{"formula": "Ba7AlCu3", "sg": "Cm", "xc": "ML-DFT (r2SCAN)", "crystallographic density D_x [g/cm³]": 4.10}
{"formula": "Sr6UZn2O11", "sg": "P-1", "xc": "ML-r2SCAN with spin–orbit coupling", "r2SCAN E_g w/ SOC [eV]": 1.82}
{"formula": "LiAuGa", "sg": "P63/mmc", "xc": "ML-DFT (r2SCAN)", "optical reflectivity R at 650 nm [%]": 74.6}
{"formula": "Te3O", "sg": "R-3c", "xc": "ML-DFT (r2SCAN)", "minimum unscreened plasma energy over polarizations [eV]": 3.55}
{"formula": "monoclinic magnesium metagermanate (110) covered by cubic cobalt disilicide (111)", "xc": "ML-r2SCAN+rVV10", "interfacial dipole energy [eV]": 1.26}
{"formula": "NaBaMoF6", "sg": "C2", "xc": "ML-DFT (r2SCAN)", "crystallographic density D_x [g/cm³]": 3.96}
{"formula": "BYO2(CN2)", "sg": "P3m1", "case": "at 300 K", "xc": "ML-DFT (r2SCAN)", "90% quantile of the κ_L-weighted phonon frequency distribution [cm-1]": 223}
{"formula": "Al2H33C31SN5O6", "sg": "P21", "xc": "ML-r2SCAN with spin–orbit coupling", "r2SCAN E_g w/ SOC [eV]": 2.24}
{"formula": "KCu7Ga8O16", "sg": "P1", "xc": "ML-DFT (r2SCAN)", "crystallographic density D_x [g/cm³]": 5.22}
{"formula": "ZnSi(SbO4)2", "sg": "C2/m", "case": "at 300 K", "xc": "ML-DFT (r2SCAN)", "heat-capacity-weighted anharmonic phonon linewidth as a percentage of frequency": 1.62}
{"formula": "LaIrAg2Al", "sg": "Imm2", "xc": "ML-DFT (r2SCAN)", "Fermi-level density of states g(E_F) in the presence of SOC [per eV per atom]": 0.471}
{"formula": "MnSb3(PO4)6", "sg": "P1", "xc": "ML-DFT (r2SCAN)", "mean-field critical temperature [K]": 5.4}
{"formula": "MnAl2Zn4Ir", "sg": "Pmm2", "xc": "ML-DFT (r2SCAN)", "Fermi-level density of states g(E_F) in the presence of SOC [per eV per atom]": 0.233}
{"formula": "Cu2GaAlLa2S2", "sg": "C2", "xc": "ML-DFT (r2SCAN)", "lower limit of lattice thermal conductivity [W m-1 K-1]": 0.740}
{"formula": "Cs2SnF6", "sg": "P-3m1", "xc": "ML-DFT (r2SCAN)", "A_U": 0.38}
{"formula": "Bi2CoTiO6", "sg": "C2", "xc": "ML-r2SCAN+U and HSE06", "real part of the refractive index": 2.38}